Ba2IrGa (space group R3m) by ML-r²SCAN+rVV10 => compression modulus 21 GPa